These calculated values have been blurred a little, so none is exact.

Here the energy relative to the main interface site (in place of Ga, in the interior of GaSb) for the InAs/GaSb(001) heterojunction with an interfacial Be_Ga defect (1.33×10¹⁴ per cm²) is given by approximate r2SCAN meta-GGA as 0.03 eV.
When P63/mmc MoTe2(0001) on Cmcm SnSe(010) is treated with approximate r²SCAN+rVV10 with HSE06 band edges, the conduction offset (film less substrate) is 0.10 eV.
Here the binding energy (positive if they attract) (between neutral defects) for N on O's site next to P on Ge's site in α-quartz GeO2 (P3121) is given by approximate HSE06 hybrid DFT as 3.29 eV.
Checked the approximate r2SCAN meta-GGA segregation energy (from the interior of In0.5Ga0.5P) for O in place of As or P at the interface of In0.5Ga0.5P on GaAs(001) (0.78×10¹⁴ per cm²) and got 0.02 eV.
The valence offset (film less substrate) for a phase III KNO3(11-20)/tetragonal SmSF(001) junction (remark: 4f levels left out), according to approximate r²SCAN+rVV10 with HSE06 band edges, is about -2.04 eV.
The predicted hole barrier for the fcc Pt(111)/trigonal Mg4Ta2O9(0001) contact (remark: this method failed a lab check: a barrier's change between two metals on one substrate), using approximate r²SCAN+rVV10 with HSE06 band edges, is about 1.5 eV.
For a system consisting of V_{Ti}-mediated Si_{Ti} diffusion in hcp Ti, the approximate r2SCAN meta-GGA vacancy formation energy is about 2.4 eV.
This section concerns the Ge/Si(110) heterostructure with an interfacial Ge or Si atom replaced by Tl (1.59×10¹⁴ per cm²), whose energy relative to the main interface site (in place of Ge, in the first atomic layer of Ge) in approximate HSE06 hybrid DFT is 0.01 eV.
Here the segregation energy from the bulk for a-Ti0.62Si0.38/Si contact sample #1 with Si-site As in the film (site #8, neighbors 6 × Ti, 2 × Si) is given by approximate HSE06 (VASP, unrelaxed, k points: 2) as -0.84 eV.
